Machine-learning estimates, not calculations

{"compound": "cubic ScPd3 (111)/hexagonal BeO (0001)B", "method": "ML-estimated r2SCAN+rVV10", "remark": "this method failed a lab check: work of separation", "work of interfacial separation [J m⁻²]": 2.03}
{"compound": "Pm-3m HoMg(100) on I4/mcm Cr5B3(001)", "method": "ML-estimated r2SCAN+rVV10", "work of interfacial separation [J m⁻²]": 4.33}
{"compound": "P63/mmc Hf3Al3C5(0001) on Pn-3m Cu2O(111)", "method": "ML-estimated r2SCAN+rVV10", "remark": "this method failed a lab check: work of separation", "work of interfacial separation [J m⁻²]": 2.55}
{"compound": "wolframite-type InNbO4 (010)/post-perovskite CaPtO3 (110)", "method": "ML-estimated r2SCAN+rVV10", "work of interfacial separation [J m⁻²]": 1.98}
{"compound": "TiAl(101) on SrF2(110) (fluorite structure)", "method": "ML-estimated r2SCAN+rVV10", "remark": "this method failed a lab check: a work of adhesion's change between two substrates", "work of separation (WoS) [J m⁻²]": 0.65}
{"compound": "Pm-3m PrHg(110) on Pnma Cr3C(011)", "method": "ML-estimated r2SCAN+rVV10", "work of interfacial separation [J m⁻²]": 3.07}
{"compound": "body-centered cubic Na (111)/cubic La (111)", "method": "ML-estimated r2SCAN+rVV10", "work of interfacial separation [J m⁻²]": 0.83}
{"compound": "tetragonal MnIr (110)/α-Ti2Se (010)", "method": "ML-estimated r2SCAN+rVV10", "work of interfacial separation [J m⁻²]": 3.96}
{"compound": "tetragonal PrOCl (001)/hexagonal BN (0001)", "method": "ML-estimated r2SCAN+rVV10", "work of interfacial separation [J m⁻²]": 0.24}
{"compound": "Cmcm InI(010) on R-3 NaBiO3(0001)", "method": "ML-estimated r2SCAN+rVV10", "work of interfacial separation [J m⁻²]": 0.5}
{"compound": "Pd (111) deposited on HfSi2 (101) (C49 structure)", "method": "ML-estimated r2SCAN+rVV10", "remark": "this method has passed no lab check, and failed one on pairs that react", "work of separation (WoS) [J m⁻²]": 4.18}
{"compound": "CuPd (110) deposited on Sr2TiO4 (001) (K2NiF4 structure)", "method": "ML-estimated r2SCAN+rVV10", "remark": "this method failed a lab check: a work of adhesion's change between two substrates", "work of separation (WoS) [J m⁻²]": 1.07}
{"compound": "P63/mmc Co(10-10) on P-3m1 NiTe2(0001)", "method": "ML-estimated r2SCAN+rVV10", "work of interfacial separation [J m⁻²]": 1.95}
{"compound": "Cu3Au-type VIr3 (110)/orthorhombic YGe (001)", "method": "ML-estimated r2SCAN+rVV10", "work of interfacial separation [J m⁻²]": 3.78}
{"compound": "trigonal Ni2In3 (0001)/rhombohedral YI3 (0001)", "method": "ML-estimated r2SCAN+rVV10", "remark": "this method failed a lab check: work of separation", "work of interfacial separation [J m⁻²]": 0.3}
{"compound": "cubic CdTe (110)/cubic C (111)", "method": "ML-estimated r2SCAN+rVV10", "work of interfacial separation [J m⁻²]": 1.44}